Estimates for ideal, clean interfaces

hexagonal Ru(10-10) deposited on hexagonal close-packed Os(0001) by surrogate r2SCAN+rVV10 → interfacial work of separation 6.01 J m-2